Estimated by a model fitted to DFT

| Formula | Space group | System | Functional | Remark | Result |
|---|---|---|---|---|---|
| zinc-blende AlAs | F-43m | interstitial F next to interstitial Ni | ML-predicted DFT-HSE06 | shallow levels aren't counted | transition level above valence band (0/-1) 0.95 eV |
| alpha-quartz germanium dioxide | - | complex formed by Si incorporated on the O sublattice and Al incorporated on the Ge sublattice | ML-predicted DFT-HSE06 | shallow levels aren't counted | transition level above valence band (+5/+3) 1.19 eV |
| m-hafnium oxide | - | complex formed by a N interstitial defect and Re incorporated on the Hf sublattice | ML-estimated DFT-HSE06 | shallow levels aren't counted | transition level above valence band (+5/+4) 1.02 eV |
| Si (silicon) | - | complex formed by a Na interstitial defect and a Fe interstitial defect | ML-DFT-HSE06 | shallow levels aren't counted | transition level above valence band (+2/+1) 0.33 eV |
| 4H-silicon carbide | #186 | complex formed by Zn incorporated on the C sublattice and Co incorporated on the Si sublattice | estimated DFT-HSE06 | - | binding energy (positive if they attract) (Co_Si(+1) + Zn_C(+1) → Co_Si–Zn_C(+2)) 1.48 eV |
| GaSb (gallium antimonide) | - | diffusion of Ga-site P via Ga vacancies, 1- charge state | estimated DFT-HSE06 | - | migration barrier 2.01 eV |
| monoclinic ZrO2 | P21/c | Ba on Zr's site next to Na on Zr's site | estimated DFT-HSE06 | - | binding energy (positive if they attract) (Ba_Zr(-2) + Na_Zr(-3) → Ba_Zr–Na_Zr(-5)) -0.64 eV |
| zinc-blende GaAs | F-43m | Li on Ga's site next to a vacancy of As | ML-DFT-HSE06 | shallow levels aren't counted | transition level above valence band (+1/-1) 0.47 eV |